Y<sub>2</sub>AuGa<sub>2</sub> (C2/m, monoclinic) / ML-DFT-r2SCAN / estimated electronic band gap 0.00 eV
Y<sub>2</sub>Rh<sub>4</sub>Zn<sub>2</sub>B (I4/mmm, tetragonal) / ML-DFT-r2SCAN / estimated electronic band gap 0.00 eV
Y<sub>2</sub>TaNbF<sub>12</sub> (Cmce, orthorhombic) / ML-DFT-r2SCAN / estimated electronic band gap 0.90 eV
CoNiBe6 (Fm-3m) / ML-DFT-r2SCAN / estimated electronic band gap 0.00 eV
TaCo<sub>4</sub>Ir (F-43m, cubic) / ML-DFT-r2SCAN / estimated electronic band gap 0.00 eV
NaUO2(BO3) (Pbcm) / ML-DFT-r2SCAN / estimated electronic band gap 2.35 eV
Li<sub>3</sub>Be<sub>9</sub>Al<sub>3</sub>P<sub>10</sub> (P2/m, monoclinic) / ML-DFT-r2SCAN / estimated electronic band gap 1.06 eV
Ir<sub>5</sub>Al<sub>3</sub> (Pbam, orthorhombic) / ML-DFT-r2SCAN / estimated electronic band gap 0.00 eV
Ba6WO8 (Fm-3m) / ML-r2SCAN+U / estimated electronic band gap 0.66 eV
Sc<sub>14</sub>NiSi (P4/mmm, tetragonal) / ML-DFT-r2SCAN / estimated electronic band gap 0.00 eV
PdZn<sub>2</sub> (I4/mmm, tetragonal) / ML-DFT-r2SCAN / estimated electronic band gap 0.00 eV
BGGSe (P1, triclinic) / ML-DFT-r2SCAN / estimated electronic band gap 2.29 eV